# A fitted model's guesses for real and hypothetical materials (not simulated directly)

Ga30In5BBi18 (P-31m), (10-10) surface by ML-r²SCAN → work function 4.10 eV
orthorhombic AlV$_{4}$C$_{2}$(041) (Cmcm, orthorhombic) by ML-GGA-PBEsol → work function 4.05 eV
orthorhombic FeY$_{3}$Si$_{2}$(101) (Pnma, orthorhombic) by ML-r²SCAN → work function 2.88 eV
tetragonal CaBaB$_{4}$C$_{4}$(210) (P4/mbm, tetragonal) by ML-r²SCAN → work function 2.93 eV